Machine-learning estimates

Formula & Space group & System & Method & Remark & Result \\
\hline
C16H12AgIN2O4S & P-1 & - & ML-r2SCAN+rVV10 & - & hole eff. mass 7.3 m_0 \\
SnSe$_7$ & P-1 & - & ML-r2SCAN meta-GGA & - & r2SCAN high-frequency relative permittivity 9.0 \\
ErAl$_4$SbAs$_4$ & I4/m & - & ML-r2SCAN meta-GGA & - & rigidity modulus 37.8 GPa \\
GeO(2 0 1) slab & Pnma & from the bulk band edges & ML-HSE06 hybrid DFT & - & ionization potential 5.34 eV \\
YLa$_7$N$_8$ & Cm & C interstitial ($\mathrm{C_{i}}$) & an ML model of the study of a defect (r2SCAN, against HSE06's band edges) & further charges may be stable & defect formation energy (DFE) with E$_F$ at the center of the band gap, under defect-favoring growth conditions 0.93 eV \\
Zn$_7$CuAs$_2$P$_{14}$ & P-1 & P monovacancy (VP) & ML-HSE06 hybrid DFT & further charges may be stable & (0/1−) charge transition level above the VBM 0.90 eV \\
ErLiSe$_2$ & P2$_1$2$_1$2$_1$ & - & ML-r2SCAN+rVV10 & - & formation energy from the elements -1.93 eV per atom \\
melt-quenched amorphous Na$_{0.61}$Hf$_{0.31}$Zr$_{0.08}$O$_x$ & - & - & ML-r2SCAN+rVV10 & a learned potential made the glass & formation energy -2.88 eV per atom \\
YAlTe$_3$ & Pm & at 300 K & ML-r2SCAN+rVV10 & - & isotopically pure lattice thermal conductivity 1.93 W/(m K) \\
Pm-3m VIr3(110) on Fm-3m CaF2(110) & - & - & ML-r2SCAN+rVV10 with HSE06 band edges & this method failed a lab check & Φ$_{Bn}$ 2.97 eV \\
C$_{15}$Si & P-6m2 & - & ML-r2SCAN meta-GGA & - & rigidity modulus 128 GPa \\
Ti$_2$CuAg(1 1 2) slab & P4/mmm & - & ML-r2SCAN meta-GGA & - & surface energy σ 1.78 J/m2 \\